Estimated by a model fitted to DFT

Cu(110) [Fm-3m] deposited on PtO2(010) [Pnnm] / ML-r²SCAN+rVV10 (remark: this method failed a lab check: work of separation) / work per unit area to separate the interface into two free surfaces 3.21 J m-2
VH2(111) [Fm-3m] deposited on Ti(10-11) [P63/mmc] / ML-r²SCAN+rVV10 / work per unit area to separate the interface into two free surfaces 3.96 J m-2
Nb2AlC(0001) [P63/mmc] deposited on TiSb2(101) [I4/mcm] / ML-r²SCAN+rVV10 / work per unit area to separate the interface into two free surfaces 3.56 J m-2
NbP(103) [I41md] deposited on PtCoO2(01-12) [R-3m] / ML-r²SCAN+rVV10 / work per unit area to separate the interface into two free surfaces 1.95 J m-2
TiGe2(010) [Fddd] deposited on Ni3Si(111) [Pm-3m] / ML-r²SCAN+rVV10 / work per unit area to separate the interface into two free surfaces 3.11 J m-2
Ba(110)/rutile-structured SiO2(100) / ML-r²SCAN+rVV10 (remark: this method failed a lab check: a work of adhesion's change between two substrates) / reversible work per unit area to separate the interface into two free surfaces 0.99 J m-2
FePt(101) [P4/mmm] deposited on WSe2(0001) [P63/mmc] / ML-r²SCAN+rVV10 (remark: this method failed a lab check: work of separation) / work per unit area to separate the interface into two free surfaces 0.68 J m-2
Pm-3m ErMg(110) on Fm-3m Ir(110) / ML-r²SCAN+rVV10 / work per unit area to separate the interface into two free surfaces 4.94 J m-2
SrZn2P2(0001) [P-3m1] deposited on Ag3AsSe3(11-20) [R3c] / ML-r²SCAN+rVV10 / work per unit area to separate the interface into two free surfaces 0.74 J m-2
Mo2N(001) [I41/amd] deposited on CuFeO2(01-12) [R-3m] / ML-r²SCAN+rVV10 (remark: this method failed a lab check: work of separation) / work per unit area to separate the interface into two free surfaces 2.45 J m-2
In(001) [I4/mmm] deposited on Y2C(0001) [R-3m] / ML-r²SCAN+rVV10 / work per unit area to separate the interface into two free surfaces 2.19 J m-2
La(0001) [P63/mmc] deposited on Zr2InN(10-10) [P63/mmc] / ML-r²SCAN+rVV10 / work per unit area to separate the interface into two free surfaces 1.74 J m-2